Estimates for ideal, clean interfaces

Ag2SiS3(001)/MgSb2O6(100) stack by ML-predicted r²SCAN+rVV10 -> work of separation 0.54 J/m²
YF3(010)/Mg2Si(110) stack by ML-predicted r²SCAN+rVV10 -> work of separation 0.85 J/m²
Fm-3m ScAs(100) on Amm2 KNbO3(100) by ML-predicted r²SCAN+rVV10 (remark: this method failed a lab check: work of separation) -> work of separation 0.52 J/m²
LiPb(10-11)/Ag2ZnSnS4(001) stack by ML-predicted r²SCAN+rVV10 (remark: this method failed a lab check: work of separation) -> work of separation 1.41 J/m²
ErMg(110)/BaI2(100) stack by ML-predicted r²SCAN+rVV10 (remark: this method failed a lab check: work of separation) -> work of separation 0.79 J/m²
Ni3Ge(100)/SrS(100) stack by ML-predicted r²SCAN+rVV10 (remark: this method failed a lab check: work of separation) -> work of separation 1.45 J/m²
BeTe(110)/YCuO2(11-20) stack by ML-predicted r²SCAN+rVV10 -> work of separation 1 J/m²
Au(110)/Rb2Se(110) stack by ML-predicted r²SCAN+rVV10 (remark: this method failed a lab check: work of separation) -> work of separation 1.02 J/m²